Output of a DFT surrogate for known or invented materials

At the ML-hybrid DFT (HSE06) level, La$_{2}$BiSbO$_{7}$ (Imma) shows a birefringence of 0.04.
At the ML-hybrid DFT (HSE06) level, Li2LaYS4 (P2/m) shows a predicted smallest direct gap including spin–orbit coupling (SOC) of 2.9 eV.